A fitted model's guesses:

When Sc2In2Bi2O9 (Pbam) is calculated with ML-DFT-r2SCAN, the average ħω_LO is 57.7 meV.

When As1 N2 P1 S4 Zn2 (P1̄, triclinic) is calculated with ML-r²SCAN+rVV10 and r²SCAN, the average ħω_LO is 39.1 meV.

When Mg1 S5 Sr4 (Immm, orthorhombic) is calculated with ML-DFT-r2SCAN, the average ħω_LO is 33.4 meV.

We ran ML-r²SCAN+rVV10 and r²SCAN on K2AgAuCl6 (I4/mmm) and found that its average ħω_LO is 14.2 meV.

When Ba2 Ge1 O6 Si1 (Fm3̄m, cubic) is calculated with ML-DFT-r2SCAN, the average ħω_LO is 78.7 meV.

We ran ML-DFT-r2SCAN on In1 N4 Sc3 (Cm, monoclinic) and found that its average ħω_LO is 80.4 meV.

When Dy4 K3 Rb1 Te12 Zn4 (P1̄, triclinic) is calculated with ML-r²SCAN+rVV10 and r²SCAN, the average ħω_LO is 17.2 meV.

When Na2 O3 Pb1 (P6₃/mcm, hexagonal) is calculated with ML-DFT-r2SCAN, the average ħω_LO is 55.7 meV.

When Er3 S6 Sc1 (P2₁/m, monoclinic) is calculated with ML-DFT-r2SCAN, the average ħω_LO is 38.2 meV.

When Ag1 Ge1 In2 Li1 Se8 Si1 (I4̄, tetragonal) is calculated with ML-r²SCAN+rVV10 and r²SCAN, the average ħω_LO is 23.2 meV.

We ran ML-DFT-r2SCAN on Ag1 Na1 Po1 (P4/nmm, tetragonal) and found that its average ħω_LO is 13.7 meV.

We ran ML-DFT-r2SCAN on Cd4BeSe5 (Pnnm) and found that its average ħω_LO is 24.2 meV.

When Hf1 Li2 P1 Pd1 Se7 (P2₁, monoclinic) is calculated with ML-DFT-r2SCAN, the average ħω_LO is 24.7 meV.

We ran ML-DFT-r2SCAN on Ra2SnO4 (I4/mmm) and found that its average ħω_LO is 51.5 meV.

When Suzuki-type Na₆CdCl₈ is calculated with ML-DFT-r2SCAN, the average ħω_LO is 30.3 meV.

We ran ML-r²SCAN+rVV10 and r²SCAN on Al1 In2 Sb3 (I4̄m2, tetragonal) and found that its average ħω_LO is 24.7 meV.

We ran ML-DFT-r2SCAN on Al2 Ca3 N4 (Pnna, orthorhombic) and found that its average ħω_LO is 59.1 meV.

When O7 W1 Zn4 (F4̄3m, cubic) is calculated with ML-DFT-r2SCAN, the average ħω_LO is 63.4 meV.

When Pb4HfTi3O12 (I4mm) is calculated with ML-DFT-r2SCAN, the average ħω_LO is 59.6 meV.

We ran ML-r²SCAN+rVV10 and r²SCAN on As2 Ba1 Ca1 Na2 (P3̄m1, trigonal) and found that its average ħω_LO is 20.0 meV.

We ran ML-DFT-r2SCAN on AlP3O9 (P21/c) and found that its average ħω_LO is 94.9 meV.

When Cd2 O4 Si1 (I4̄2d, tetragonal) is calculated with ML-DFT-r2SCAN, the average ħω_LO is 49.2 meV.

We ran ML-DFT-r2SCAN on LuGaO3 (C2/c) and found that its average ħω_LO is 62.3 meV.

When As4 Ga3 K3 (Pnna, orthorhombic) is calculated with ML-DFT-r2SCAN, the average ħω_LO is 20.2 meV.

We ran ML-DFT-r2SCAN on Mg8 S1 Se7 (Fm3̄m, cubic) and found that its average ħω_LO is 39.7 meV.

We ran ML-DFT-r2SCAN on cubic antiperovskite Ba₃BiN and found that its average ħω_LO is 26.3 meV.

When Ca1 O6 Te1 Zn2 (R3, rhombohedral) is calculated with ML-DFT-r2SCAN, the average ħω_LO is 56.2 meV.

We ran ML-DFT-r2SCAN on Ag1 S4 Sc1 Sn1 (Imma, orthorhombic) and found that its average ħω_LO is 34.6 meV.

When O12 Se3 Ti1 Zn1 (P3̄c1, trigonal) is calculated with ML-DFT-r2SCAN, the average ħω_LO is 62.2 meV.

When As1 Ga1 O4 (P1̄, triclinic) is calculated with ML-DFT-r2SCAN, the average ħω_LO is 67.9 meV.

When C₁₃H₁₂O₃ (P2₁, monoclinic) is calculated with ML-DFT-r2SCAN, the average ħω_LO is 43.2 meV.

When Ba2 Bi1 Ir1 O6 (C2/m, monoclinic) is calculated with ML-DFT-r2SCAN, the average ħω_LO is 42.7 meV.